Estimated by a model fitted to DFT

| formula | method | remark | work of separation [J/m²] |
|---|---|---|---|
| P2$_{1}$/c Pd$_{7}$Se$_{2}$(001)/P4/mbm V$_{3}$B$_{2}$(201) interface | ML-predicted r2SCAN+rVV10 | - | 3.82 |
| P$\bar{3}$m1 MgI$_{2}$(0001)/I$\bar{4}$2d SiO$_{2}$(001) interface | ML-predicted r2SCAN+rVV10 | - | 0.19 |
| Im$\bar{3}$m Cr(111)/P6$_{3}$/mmc BN(0001) interface | ML-predicted r2SCAN+rVV10 | this method failed a lab check: work of separation | 0.14 |
| I4/mmm TiAl$_{3}$(101)/Fm$\bar{3}$m LaN(100) interface | ML-predicted r2SCAN+rVV10 | this method failed a lab check: work of separation | 1.98 |
| Zr(0001) in contact with ZrO$_{2}$(111) (baddeleyite structure) | ML-predicted r2SCAN+rVV10 | this method failed a lab check: a work of adhesion's change between two substrates | 2.31 |
| I4/mcm CoSn$_{2}$(101)/P6$_{3}$/mmc Ti$_{2}$GaN(0001) interface | ML-predicted r2SCAN+rVV10 | - | 3.67 |
| Cmc2$_{1}$ MoP$_{2}$(111)/Fm$\bar{3}$m Li$_{2}$S(110) interface | ML-predicted r2SCAN+rVV10 | this method failed a lab check: work of separation | 0.62 |
| P6/mmm YCu5(11-21) on Pm-3m ErMg(111) | ML-predicted r2SCAN+rVV10 | - | 2.73 |
| P42/mnm TaO2(100) on Fm-3m PaAs(100) | ML-predicted r2SCAN+rVV10 | - | 1.74 |
| P6$_{3}$/mmc Dy(0001)/I4/mmm Ba$_{2}$ZnN$_{2}$(101) interface | ML-predicted r2SCAN+rVV10 | this method failed a lab check: work of separation | 1.55 |
| Pm$\bar{3}$m LaSn$_{3}$(111)/P6$_{3}$/mmc WSe$_{2}$(0001) interface | ML-predicted r2SCAN+rVV10 | this method failed a lab check: work of separation | 0.46 |
| P42/mnm IrO2(101) on Pbcn Mo2C(010) | ML-predicted r2SCAN+rVV10 | - | 4.2 |
| Pm$\bar{3}$m ScAl$_{3}$(111)/R$\bar{3}$c AlF$_{3}$(0001) interface | ML-predicted r2SCAN+rVV10 | this method failed a lab check: work of separation | 0.61 |
| Fm$\bar{3}$m NdSe(100)/Pm$\bar{3}$m PdCu$_{3}$(100) interface | ML-predicted r2SCAN+rVV10 | - | 2.12 |
| Cmcm NiB(010)/Pbca ZnAs(100) interface | ML-predicted r2SCAN+rVV10 | this method failed a lab check: work of separation | 1.28 |
| Fm$\bar{3}$m Rb$_{2}$SnCl$_{6}$(111)/P$\bar{3}$m1 CaI$_{2}$(0001) interface | ML-predicted r2SCAN+rVV10 | - | 0.18 |
| Zr(0001) in contact with TiO$_{2}$(110) (brookite structure) | ML-predicted r2SCAN+rVV10 | this method failed a lab check: a work of adhesion's change between two substrates | 3.14 |
| Pm-3m Ni3Si(110) on P63/mmc Re(0001) | ML-predicted r2SCAN+rVV10 | - | 5.17 |
| Cmcm YGe(001)/Fm$\bar{3}$m ErAs(100) interface | ML-predicted r2SCAN+rVV10 | - | 1.25 |
| P6$_{3}$/mcm Sc$_{5}$Ge$_{3}$(10$\bar{1}$0)/R$\bar{3}$m NaErS$_{2}$(10$\bar{1}$4) interface | ML-predicted r2SCAN+rVV10 | this method failed a lab check: work of separation | 1.39 |
| P6/mmm YSi$_{2}$(11$\bar{2}$0)/I4/mmm MoSi$_{2}$(110) interface | ML-predicted r2SCAN+rVV10 | - | 2.47 |
| Cmcm Nb$_{2}$B$_{3}$(010)/P4/mmm FeNi(001) interface | ML-predicted r2SCAN+rVV10 | - | 4.14 |
| P$\bar{3}$1m Ta$_{2}$N(0001)/I4/mmm TiAl$_{3}$(001) interface | ML-predicted r2SCAN+rVV10 | - | 4.85 |
| Pnma GeSe(100) on I4/mmm Bi2O2Te(101) | ML-predicted r2SCAN+rVV10 | - | 0.42 |